NiB (111) on a SrN2O6 (111) substrate by ML-r²SCAN+rVV10 with HSE06 band edges (remark: this method failed a lab check) → n-type barrier height 1.22 eV